Surrogate-model predictions

Q: What does ML-predicted r2SCAN+rVV10 give for a P42/mnm IrO2(100)/P6/mmm NbB2(0001) junction?
A: The work of separation W_sep is 5.4 J/m^2.

Q: What does ML-predicted r2SCAN+rVV10 give for a Cmcm Zr3AlN(001)/C2/m TiO(20-1) junction?
A: The work of separation W_sep is 2.09 J/m^2.

Task: estimate the ML-predicted r2SCAN+rVV10 result for P6/mmm LaCu2(0001) on I4/mcm CoSn2(100).
Answer: work of separation W_sep 2.13 J/m^2

Task: estimate the ML-predicted r2SCAN+rVV10 result for a P63/mmc PtSb(10-10)/F-43m GaAs(110) junction (remark: this method failed a lab check: work of separation).
Answer: work of separation W_sep 1.13 J/m^2

Task: estimate the ML-predicted r2SCAN+rVV10 result for Au(111) deposited on Y-terminated YB2(11−21) (remark: this method has passed no lab check, and failed one on pairs that react).
Answer: work of separation W_sep 2.63 J/m^2

Task: estimate the ML-predicted r2SCAN+rVV10 result for Pm-3n Nb3Au(111) on P63/mcm Ti5Si3(0001).
Answer: work of separation W_sep 4.45 J/m^2

Q: What does ML-predicted r2SCAN+rVV10 give for a R-3c Al2O3(11-23)/R-3c CaCO3(10-14) junction?
A: The work of separation W_sep is 1.46 J/m^2.

Task: estimate the ML-predicted r2SCAN+rVV10 result for an I4/mcm Zr2Si(101)/P4/mbm Ta3B2(111) junction.
Answer: work of separation W_sep 4.27 J/m^2